These calculated values have been blurred a little, so none is exact

{"formula": "monoclinic hafnium oxide", "case": "defect pair of an interstitial lithium atom and a magnesium dopant on a hafnium site (Liᵢ–Mg(Hf))", "xc": "approximate HSE06", "association energy for Mg(Hf) (q = -2) + Liᵢ (q = +1) -> (Mg(Hf)-Liᵢ) (q = -1) (positive means attraction) [eV]": 1.14}